4H-SiC channel with a BeHfO3 dielectric by ML-r2SCAN with hybrid band edges (remark: a learned potential made the glass; this method failed a lab check) => conduction-band offset ΔE_c (BeHfO3 relative to 4H-SiC) 1.23 eV
ScSbTe3 (Pnma), zirconium substituting for scandium (ZrSc) by ML-r2SCAN+rVV10 with HSE06 band edges (remark: further charges may be stable) => E(0/1-) - E_VBM 1.18 eV